Approximate values from a learned model (not first-principles results)

1. BaFeCl5 (I4/mmm): ML-DFT-HSE06 refractive index 1.76
2. SrLaPS (R3m, No. 160): ML-r2SCAN and r2SCAN+rVV10 refractive index 2.73